Machine-learning estimates for real and hypothetical materials

Calculations on Ba₂CdMnO₄ in P2₁/m with ML-r2SCAN+U yield a maximum integrated spin magnetization within an atomic sphere of 4.0 μB.